# Properties predicted by machine learning (not first-principles results)

Crystal; Space group; System; Functional; Remark; Result
La2TiIr5B2; P4/mbm; neutral La vacancy, La-rich; ML-DFT (r2SCAN); -; formation energy 1.9 eV
TaWC; P-62m; -; ML-DFT (r2SCAN); -; formation energy -0.4 eV atom⁻¹
Mn3GaNi2Ru2; P2, #3; -; ML-DFT (r2SCAN); -; estimated E_gap 0.0 eV
Mn3WN4; I-42m; W migration by the vacancy mechanism, charge: 2, path: the easiest; ML-HSE06 on a learned potential's paths; -; E_m 2.6 eV
Ra3Ir2O9; R-3m, #166; V(O)⁰, O-rich; ML-DFT (r2SCAN); -; formation energy 2.3 eV
interface of InAs with AlGaAs (87.5% Al) (substrate: InP(110)); -; -; ML-HSE06 + spin-orbit coupling; this method failed a lab check; hole barrier from InAs into Al0.875Ga0.125As 0.5 eV
Mg2SnGeP4; I-4, #82; Sc(Ge); ML-r2SCAN with HSE06 band edges; further charges may be stable; transition level ε(0/+1) measured from the VBM 0.1 eV
hexagonal Cr2AlC (0001)/trigonal SrSb2O6 (10-12); -; -; ML-r2SCAN+rVV10; this method failed a lab check; interfacial work of separation 3.2 J/m²
interface of LuScO3 with NaSbO3 (substrate: AgNbO3(001)); -; -; an ML model of a dielectric-dependent hybrid + spin-orbit coupling; this method failed a lab check; hole barrier from LuScO3 into NaSbO3 1.2 eV
Sc3Au4Zn4; Immm, #71; -; ML-DFT (r2SCAN); -; Drude plasma frequency 4.3 eV
ScInAl2O6; R3, #146; temperature: 300 K; ML-DFT (r2SCAN); -; phonon thermal conductivity of the isotopically pure crystal 12 W/m-K
R-3m RbSmSe2(10-14) on Fddd BaAu2P4(001); -; -; ML-r2SCAN+rVV10; this method failed a lab check; interfacial work of separation 0.7 J/m²
a-SiO2/a-HfO2 interface with Li–Y oxide interlayer (cation ratio 75:25); -; -; ML-DFT (r2SCAN); "a learned potential made the glass; this method failed a lab check; the HfO2 is largely crystalline"; gate threshold voltage shift -0.76 V
CuC3N4H5Te; P21/c, #14; -; ML-r2SCAN+rVV10; -; G 7 GPa
Ag4Ta7(AsF6)F42; P1, #1; -; ML-r2SCANh; -; ion-clamped dielectric constant 2.3
Ca2PdSn (211) surface; F-43m, #216; -; ML-DFT (r2SCAN); -; vacuum work function 2.8 eV